Surrogate-model predictions

compound & space group & case & functional & migration barrier [eV] \\
\hline
4H-SiC & - & Ti diffusing interstitially, singly positive & ML-HSE06 hybrid DFT & 2.98 \\
zinc blende GaP & - & Mn diffusing interstitially, doubly positive & ML-r2SCAN meta-GGA & 0.84 \\
CdTe & F-43m & Sb migration by the interstitial mechanism, zinc-blende, charge +1 & ML-r2SCAN meta-GGA & 0.56 \\
bixbyite In$_2$O$_3$ & - & Mn diffusing interstitially, net charge +4 & surrogate HSE06 hybrid DFT & 1.24 \\